Estimates for ideal, clean interfaces

Crystal  Functional  Remark  Ideal work of separation [J/m^2]
Cu2MgSiS4 (010)/NiBr2 (0001) stack  surrogate r²SCAN+rVV10  -  0.27
ZnSb2O6 (100)/KLaTe2 (10-14) stack  surrogate r²SCAN+rVV10  -  1.09
Nb3Te (110)/TiCoSb (110) stack  surrogate r²SCAN+rVV10  this method failed a lab check: work of separation  3.59
Rh (111) in contact with WSi2 (001)  surrogate r²SCAN+rVV10  this method has passed no lab check, and failed one on pairs that react  5.09
Rh (111)/hexagonal Co (10-10) stack  surrogate r²SCAN+rVV10  -  4.26
Fm-3m Co2MnGa(110) on P-6m2 MoP(10-10)  surrogate r²SCAN+rVV10  -  3.53
LaPt2 (111)/Ca4Bi2O (001) stack  surrogate r²SCAN+rVV10  this method failed a lab check: work of separation  1.42
cubic NbN (100)/WB2 (0001) stack  surrogate r²SCAN+rVV10  -  3.47